formula; symmetry; system; theory; result
zinc silver tin bromide Zn2AgSn4Br13; Pbcm, #57; -; ML-r2SCAN+rVV10; mean lattice thermal conductivity with one isotope of each element at 300 K by the Boltzmann equation in r2SCAN 0.31 W/(m K)
KBa2Li3Bi2S7; P1, #1; 300 K; ML-DFT (r2SCAN); isotopically pure lattice thermal conductivity 0.8 W/(m K)
Sn2GeRuS4; P1, #1; 300 K; ML-DFT (r2SCAN); isotopically pure lattice thermal conductivity 9 W/(m K)
MgBiF5; C2221; -; ML-DFT (r2SCAN); mean lattice thermal conductivity with one isotope of each element at 300 K by the Boltzmann equation in r2SCAN 1.8 W/(m K)
Cu2CdGeTe2S2; Fmm2, #42; 300 K; ML-DFT (r2SCAN); isotopically pure lattice thermal conductivity 3.2 W/(m K)
LaSrAsO; P4/nmm, #129; temperature: 300; ML-DFT (r2SCAN); mean lattice thermal conductivity with one isotope of each element at 300 K by the Boltzmann equation in r2SCAN 5 W/(m K)
ZnAlAsSe; R3m, #160; temperature: 300; ML-DFT (r2SCAN); mean lattice thermal conductivity with one isotope of each element at 300 K by the Boltzmann equation in r2SCAN 20 W/(m K)
CeZr3O8; P1; at 300 K; ML-DFT (r2SCAN); isotopically pure lattice thermal conductivity 5 W/(m K)